Values estimated by a neural network for known or invented materials (not first-principles results):

ML-DFT (r2SCAN) predicts that LiMnP [Pnma] has an ε_∞ of 10.2.

ML-DFT (r2SCAN) gives 66.3SnO2-26.7ZnO-7In2O3 glass (mol%) (remark: a learned potential made the glass) an ε(0) of 14.9.

ML-r2SCAN+rVV10 gives the (321) surface plane of BaNd2S4 [I-42d] a surface energy of 0.89 J/m².

ML-DFT (r2SCAN) predicts that Ir4Li2MoTa [I4/mmm] has an estimated band gap of 0.00 eV.

ML-hybrid DFT (HSE06) predicts that the (20-21) surface plane of CaCoOSe [P6_3mc] (from the bulk band edges) has an ionization energy of 5.70 eV.

ML-RPBE predicts that the (101) surface plane of FePd5Si [P4/mmm] has an E_ad of N using RPBE of 0.64 eV.

ML-r2SCAN+rVV10 predicts that Si0.76B0.24O0.497N0.922 glass (remark: a learned potential made the glass) has a modulus of elasticity of 174 GPa.

ML-r2SCAN+rVV10 gives AgIn10LiMg4Te20 [P1] a G of 12.9 GPa.